A fitted model's guesses for materials that may not exist (not calculations)

Calculations on the (0001) face of hexagonal Cu3Yb3Ge8 in P-62m with ML-r2SCAN yield a work function of 4.45 eV.

Calculations on silicon boron aluminum oxynitride glass (Si0.41B0.38Al0.21O0.8N0.603) with ML-r2SCAN+rVV10 (remark: a learned potential made the glass) yield a modulus of elasticity of 119 GPa.

Calculations on FrLa(SeO3)2 in P63/mmc with ML-r2SCAN yield an E_form of -1.89 eV atom⁻¹.

With ML-HSE06, we obtain for the (011) face of monoclinic Zr(SeO3)2 (zirconium selenite) in P2_1/c (from the bulk band edges) a valence band maximum below the vacuum level of 8.74 eV.

Calculations on amorphous Zr46Hf42Al12 oxynitride with 25% N with ML-r2SCAN with HSE06's shift (remark: a learned potential made the glass; this method failed a lab check) yield an estimated E_Tauc of 3.65 eV.

With ML-r2SCAN+rVV10, we obtain for monoclinic Cd4SrBa3Cs8As6P2 in P2/c a mh* of 1.37 mₑ.

With ML-r2SCAN, we obtain for cubic ThCeO4 in Fd-3m a mh* of 1.59 mₑ.

With ML-r2SCAN+U, we obtain for monoclinic Ta2CrSr3O9 in C2/m a modulus of rigidity of 83 GPa.

With ML-r2SCAN with HSE06 band edges, we obtain for InAlP2(001) covered by ruthenium diboride (remark: this method failed a lab check) an electron injection barrier of 1.09 eV.

Calculations on orthorhombic AgIrRuY2 in Imm2 with ML-r2SCAN yield an E_form of -0.48 eV atom⁻¹.

Calculations on the F_Se defect in orthorhombic Cs2P3Se6 in Amm2 with ML-HSE06 (remark: further charges may be stable) yield a (+1/0) defect level above the top of the valence band of 1.20 eV.

Calculations on the (210) face of zincblende magnesium sulfide with ML-r2SCAN+rVV10 yield a valence band maximum below the vacuum level of 6.12 eV.

With ML-r2SCAN, we obtain for Sc3PdAl3Ge2 in P-62m a modulus of rigidity of 68 GPa.

With ML-r2SCAN, we obtain for B0.8N0.15Zn0.05 glass (remark: a learned potential made the glass) an energy of formation ΔEf of -0.18 eV atom⁻¹.

Calculations on amorphous Ta74Co26 oxide with ML-r2SCAN+rVV10 (remark: a learned potential made the glass) yield an energy of formation ΔEf of -2.84 eV atom⁻¹.

With an ML model of a dielectric-dependent hybrid + spin-orbit coupling, we obtain for LaScO3/PbZr0.75Sn0.25O3 on NaTa0.5Nb0.5O3(001) (remark: this method failed a lab check) a conduction band step from LaScO3 to PbZr0.75Sn0.25O3 of -2.48 eV.